| crystal | symmetry | system | functional | result |
|---|---|---|---|---|
| K4Y3BiO8 | No. 166 | 300 K | ML-DFT (r2SCAN) | percentage of κ_lat carried by phonon coherences 9.6 |
| SrGeP2 | No. 15 | - | ML-r²SCAN shifted to the HSE06 gap | theoretical maximum power conversion efficiency of a 0.5 μm thick solar cell from direct absorption 17.6 % |